Surrogate-model predictions for real and hypothetical materials (not simulated directly)

compound	space group	case	theory	remark	result
junction between Si and SiGe (90.625% Ge), pseudomorphic on Si0.25Ge0.75(001)	-	-	ML-HSE06+SOC	this method failed a lab check	valence band offset ΔEv (positive if lower in Si0.09375Ge0.90625) -0.56 eV
RuIrPd	P3m1	-	ML-PBEsol	-	electron-phonon resistivity at 300 K 11.1 uOhm cm
amorphous Hf49Ga36Zn15 oxide	-	-	ML-r2SCAN with HSE06's shift	a learned potential made the glass; this method failed a lab check	predicted Eg (Tauc) 4.73 eV
amorphous Zr76Te19Ge5 oxide	-	-	ML-r2SCAN	a learned potential made the glass	static relative permittivity 20.8
FeO(OK)	Pmn21	(010) surface plane	ML-r2SCAN+rVV10	-	ionisation energy 3.40 eV
junction between AlGaAs (50% Al) and Hg0.5625Zn0.4375S0.9375Te0.0625, pseudomorphic on GaAs(001)	-	-	ML-HSE06+SOC	this method failed a lab check	valence band offset ΔEv (positive if lower in Hg0.5625Zn0.4375S0.9375Te0.0625) 0.50 eV
Al2GeO5	Pm	-	ML-r2SCAN	-	electron effective mass 0.44 m0
PrNb2CuF13	P-1	-	ML-r2SCAN+U	-	ΔEf -3.33 eV per atom
P21/m Nb2O5(001) with an I41/amd YPO4(110) overlayer	-	-	ML-r2SCAN+rVV10	this method failed a lab check	ideal work of separation 0.49 J m-2
crystalline MoNb/amorphous HfO2 interface	-	-	ML-r2SCAN	a learned potential made the glass; this method failed a lab check	metal gate effective work function 3.89 eV
SiAg2Sn4Te8	Imm2	-	ML-r2SCAN+rVV10	-	ΔEf -0.13 eV per atom
Al4SnO7	Pmn21	N-on-O substitution (N_O), under the most favorable growth conditions for the defect	ML-r2SCAN with HSE06 band edges	further charges may be stable	defect formation energy E^f for a mid-gap Fermi level 2.40 eV